Estimates, from a fitted model

# ML-estimated average atomic volume [Å³]; ML-estimated bulk modulus [GPa]; ML-estimated thermal conductivity κ [W/(m K)]; ML-estimated formation enthalpy [eV/atom]; ML-estimated melting point [K]
CaSc2Se2O2: 17.6 94 3.1 -2.89 1780
KHo(WO4)2: 13.1 113 2.9 -2.72 1595
Rb2PbN2O6Cl2: 18.9 19.4 0.63 -1.04 639
Li2SiPH9C2O5: 9.6 19.8 1.5 -1.15 545
Gd5Mg5Ga12Fe4Si6: 17.6 89 5.2 -0.46 1255
K4Co3.99Si19Ru0.01: 17.6 79 16 -0.20 1202
GdSc2BrO4: 15.5 102 3.1 -3.60 2186
Ag4Hg3W2O11: 14.7 68 1.0 -1.05 936
KSrSbO4: 16.1 70 2.3 -2.31 1653
K2EuSiS5: 26 29.7 1.3 -1.53 1191
Tb2Ga6Sb4Cu: 22 65 13 -0.48 923
Gd3.92Nd0.08GeI6: 36 25.2 0.65 -1.49 1278
Al5C12O12: 13.1 59 6.7 -1.36 1097
NaFeNiF6: 12.4 58 3.5 -2.55 1092
Te7C2H9Sb2 (Pna2_1): 21 11.7 1.4 0.13 481
AsNCl2: 24 9.9 1.6 -0.28 282
C6H5AsN2SO: 11.9 11.3 1.9 0.02 486
I3SnC: 34 14.9 0.69 0.00 538
Si2H1.94F0.06O3: 12.9 18.0 3.6 -2.02 554
Os0.99Mo0.01O2: 10.8 284 43 -1.02 1923
ZnHgSCl: 23 33.8 0.9 -0.77 807
Co14H24F4N4Ti: 7.6 80 5.2 -0.40 800
Sn4SI5.7Cl0.3: 35 18.5 0.42 -0.50 637
HgGa0.25Al1.75S4: 22 48.2 1.2 -1.00 1342
MgSiH10O8: 8.4 36.8 1.6 -1.59 620
BaW4O9: 12.4 158 3.7 -2.24 1925
NaScHg2Se4: 25 39.7 0.51 -0.96 1060
CsCrP2Se7: 28 17.6 0.9 -0.55 972
BaB15: 8.7 187 46 -0.24 2490
LiBr5O4: 22 14.5 1.3 -0.41 367
Sr2TmCu4O8: 12.5 117 3.6 -1.98 1607
Sr4Zn3Cl14: 26 31.7 0.9 -2.28 866